Approximate values: calculated results with some random noise added.

If you need the energy relative to the main interface site (in place of P, in the fourth atomic layer of InP) for O in place of As or P at the interface of In0.5Ga0.5As on InP(001) (1.43×10¹⁴ per cm²), approximate DFT-r2SCAN gives -0.05 eV.
Going by approximate r2SCAN+rVV10 with HSE06 band edges, the hole barrier from the lower sheet into the upper for a bilayer with WSTe on top of WSSe (remark: this method failed a lab check: barrier for holes) should be about -0.20 eV.
Within the approximate r2SCAN (VASP, on a learned potential's structure, cutoff ev: 450, mesh ang: 32, semicore: True) approximation, the segregation energy per defect for a Σ7(123) grain boundary in W with H in hole 2 takes the value -0.94 eV.
As for Ag$_\text{Zn}$-Na$_\text{Zn}$ in wurtzite zinc(II) oxide (remark: a level of Na_Zn may be missing), the binding energy (positive if they attract) (between neutral defects) with approximate DFT-HSE06 comes out at about 0.87 eV.
